monoclinic potassium cobalt selenide (KCoSe$_{2}$) (space group C2/c) by ML-r2SCAN+rVV10 → Debye temperature 177 K
trigonal cobalt titanium fluoride (CoTiF$_{6}$) (space group P$\bar{3}$1c) by ML-r2SCAN+U → isochoric specific heat at 298 K 0.752 J/(g K)
cubic intermetallic V$_{6}$PdCa (space group Pm$\bar{3}$) by ML-DFT (r2SCAN) → rms Fermi velocity 1.67 ×10⁵ m/s
BiMn2GaS6 (space group P21/m) by ML-DFT (r2SCAN) → reflectance (650 nm) 27.9 %